Estimated by a model fitted to DFT

Compound  Symmetry  System  Method  Migration barrier [eV]
SiC  P63mc  Lu migration by the vacancy mechanism, 4H, on Si's site, paired with a vacancy of Si, charge 0  ML-estimated HSE06 hybrid DFT  5.65